Surrogate-model predictions

compound	method	remark	W<sub>sep</sub> [J m-2]
film of WC(11-20) on ScPd<sub>3</sub>(111)	surrogate r2SCAN+rVV10	-	4.21
film of AgLaOS(001) on hexagonal MoS<sub>2</sub>(0001)	surrogate r2SCAN+rVV10	-	0.76
film of Hf<sub>2</sub>S(0001) on Ca<sub>3</sub>SiO(110)	surrogate r2SCAN+rVV10	this method failed a lab check: work of separation	1.83
P6422 TaSi2(0001) on Fddd RuGa2(001)	surrogate r2SCAN+rVV10	this method failed a lab check: work of separation	4.44
film of cubic TaN(100) on HoTl(110)	surrogate r2SCAN+rVV10	-	2.12
film of Nb<sub>2</sub>GaC(0001) on NbTe<sub>4</sub>(111)	surrogate r2SCAN+rVV10	-	2.96
film of HfTe<sub>3</sub>(001) on SrTiN<sub>2</sub>(001)	surrogate r2SCAN+rVV10	this method failed a lab check: work of separation	0.77
film of tetragonal GeO<sub>2</sub>(100) on CuPN<sub>2</sub>(101)	surrogate r2SCAN+rVV10	-	1.26
film of W<sub>5</sub>Si<sub>3</sub>(100) on MoP<sub>2</sub>(010)	surrogate r2SCAN+rVV10	-	2.16
Pn-3m Cu2O(110) on Pm-3m KZnF3(100)	surrogate r2SCAN+rVV10	-	1.11
film of Cd<sub>2</sub>GeAs<sub>4</sub>(001) on triclinic HfZrO<sub>4</sub>(001) [baddeleyite (001)]	surrogate r2SCAN+rVV10	-	0.7
film of Fe<sub>2</sub>O<sub>3</sub>(0001) on Bi<sub>2</sub>Te<sub>3</sub>(0001)	surrogate r2SCAN+rVV10	-	0.43
film of LaPb<sub>3</sub>(110) on Ti<sub>2</sub>Se(100)	surrogate r2SCAN+rVV10	-	2.14
film of ScRh<sub>3</sub>(111) on PtTe<sub>2</sub>(0001)	surrogate r2SCAN+rVV10	-	1.98
Fm-3m Al(111) on P3121 AlAsO4(01-12)	surrogate r2SCAN+rVV10	this method failed a lab check: work of separation	1.66
Ru-terminated RuSi(111) covered by TiAl(101)	surrogate r2SCAN+rVV10	this method has passed no lab check, and failed one on pairs that react	4.04
P42/mnm RuO2(110) on Pm-3m RbCaF3(100)	surrogate r2SCAN+rVV10	this method failed a lab check: work of separation	1.18
film of WSi<sub>2</sub>(001) on Ba<sub>4</sub>Sb<sub>2</sub>O(001)	surrogate r2SCAN+rVV10	this method failed a lab check: work of separation	1.12
film of IrO<sub>2</sub>(101) on RuO<sub>2</sub>(101)	surrogate r2SCAN+rVV10	-	4.35
I4/mcm RbN3(100) on P-3m1 MgI2(0001)	surrogate r2SCAN+rVV10	-	0.2
film of Pb(100) on ScAlN<sub>2</sub>(100) [wurtzite (11-20)]	surrogate r2SCAN+rVV10	this method failed a lab check: work of separation	0.86
film of Cu(100) on tetragonal HfO<sub>2</sub>(101)	surrogate r2SCAN+rVV10	this method failed a lab check: work of separation	1.17
Sr-terminated SrZrO<sub>3</sub>(101) covered by Pd(001)	surrogate r2SCAN+rVV10	this method failed a lab check: a work of adhesion's change between two substrates	1.27
film of PaAs(100) on cubic BN(100)	surrogate r2SCAN+rVV10	this method failed a lab check: work of separation	2.34